This document contains no calculations or measurements, only machine-learned estimates of what each named method would give. Some random noise has been added.

Going by ML-estimated r2SCAN+rVV10, the film-substrate work of separation (including relaxation, with the impurity remaining on the surface where it is more stable) for the Ag(111)/VN(001) (rock salt structure) interface with an amount of C equivalent to 0.17 ML (remark: this method has passed no lab check, and failed one on pairs that react) should be 1.5 J/m2.
In this work, the pair binding energy (energy of the isolated neutral defects minus that of the neutral pair) for a substitutional Mo atom next to one Au atom in an interstitial position in silicon at the ML-estimated HSE06 level is 3.1 eV.
[ML-estimated r2SCAN] The work of separation after relaxation for the Ag(111)/CuAl2-type Ni2B(112) junction incorporating B at an areal density of 4.2 nm^-2 (remark: not checked against measurements) is about 1.9 J/m2.
Evaluating the binding energy (cost of moving the two defects far apart, all species neutral) for Mo on the Ga sublattice as a nearest neighbour of one O atom in place of a host Sb atom in GaSb with ML-estimated HSE06 gives 1.06 eV.
At the ML-estimated r2SCAN+rVV10 level, the separation energy per unit area (after relaxation, impurity kept on the side that minimizes the energy) for the Nb(110)-on-NbO(110) (niobium monoxide structure) interface carrying 10.0 Ti atoms per square nanometre (remark: this method has passed no lab check, and failed one on pairs that react) is 4.21 J/m².
Within the ML-estimated r2SCAN+rVV10 approximation, the relaxed work of separation (cost per unit area of detaching the film, with the impurity on the more favourable face) for the In(101)/TiSi-ended Ti5Si3(10-11) (Mn5Si3 structure) interface after the addition of 8.2 B atoms per square nanometre (remark: this method has passed no lab check, and failed one on pairs that react) takes the value 1.5 J/m².
